Values estimated by a neural network for real and hypothetical materials (not first-principles results).

We ran ML-DFT-r2SCAN on monoclinic NaAl(AsO4)H (C2/c) (at 300 K) and found that its isotopically pure lattice thermal conductivity is 5.0 W/(m K).

We ran ML-DFT-r2SCAN on Li6C3H2 (P21/c) and found that its mean lattice thermal conductivity with one isotope of each element at 300 K by the Boltzmann equation in r2SCAN is 3.6 W/(m K).